Within ML-r2SCAN+rVV10 and HSE06, Rb2CaS2 in Ibam, #72 is found to have a low-frequency dielectric constant of 7.2.

Within ML-r2SCAN and r2SCAN+rVV10, C26H20FeN10O4S2 in P-1, #2 is found to have a low-frequency dielectric constant of 4.53.

Within ML-r2SCAN and r2SCAN+rVV10, Ba2ScTaSe6 in R3 is found to have a low-frequency dielectric constant of 45.9.

KYFeCl6 in C2 was studied in ML-r2SCAN+U and HSE06, where its low-frequency dielectric constant equals 6.30.

NaGa(SO4)2 in I-4 was studied in ML-DFT-r2SCAN, where its low-frequency dielectric constant equals 7.1.

Within ML-DFT-r2SCAN, copper metasilicate (CuSiO3) in Pnma, #62 is found to have a low-frequency dielectric constant of 6.9.

Within ML-r2SCAN+rVV10, SrSm2Se4 in R-3m, #166 is found to have a low-frequency dielectric constant of 15.0.

NiZn2MnF8 in I-4, #82 was studied in ML-r2SCAN+U and HSE06, where its low-frequency dielectric constant equals 11.1.

Within ML-DFT-r2SCAN, ordered Cu3Ta0.5Nb0.5Se4 in F-43m, #216 is found to have a low-frequency dielectric constant of 6.8.

Lu2Cu(SeO4)2(TeO3)2 in P-1, #2 was studied in ML-r2SCAN and HSE06, where its low-frequency dielectric constant equals 8.7.

Within ML-DFT-r2SCAN, ordered Ga0.5In0.5Sb in P-1, #2 is found to have a low-frequency dielectric constant of 17.4.

mascagnite (ammonium sulfate) was studied in ML-DFT-HSE06, where its low-frequency dielectric constant equals 5.47.

Within ML-r2SCAN+U, with HSE06's ε∞, AlCr2V3O12 in C2/m, #12 is found to have a low-frequency dielectric constant of 18.9.

Within ML-PBEsol+U, CsFeO4 in Pnma, #62 is found to have a low-frequency dielectric constant of 6.9.

Within ML-r2SCANh, Gd8Hf4S15O5 in P-43n, #218 is found to have a low-frequency dielectric constant of 20.5.

Mn2HF3 in P63/mmc, #194 was studied in ML-r2SCAN+U and HSE06, where its low-frequency dielectric constant equals 9.1.

ZrNO4 in P21/m, #11 was studied in ML-DFT-HSE06, where its low-frequency dielectric constant equals 10.7.

Within ML-DFT-PBEsol, Al4NpNb3O16 in Pmm2 is found to have a low-frequency dielectric constant of 35.3.

Zr2Ti2InFeO11 in Cmmm, #65 was studied in ML-PBE0, where its low-frequency dielectric constant equals 74.

Y2NiCoO6 in R-3, #148 was studied in ML-r2SCAN, with HSE06's ε∞, where its low-frequency dielectric constant equals 21.1.

Within ML-r2SCAN+U and HSE06, Hf3MgZn2Ir6O18 in P1, #1 is found to have a low-frequency dielectric constant of 13.2.

Within ML-DFT-r2SCAN, CaLaAgS3 in Pnma, #62 is found to have a low-frequency dielectric constant of 17.1.

Within ML-DFT-r2SCAN, ThSnN2 in P3m1, #156 is found to have a low-frequency dielectric constant of 26.4.

ordered Al0.8In1.2Te2O in C2, #5 was studied in ML-r2SCAN and r2SCAN+rVV10, where its low-frequency dielectric constant equals 11.4.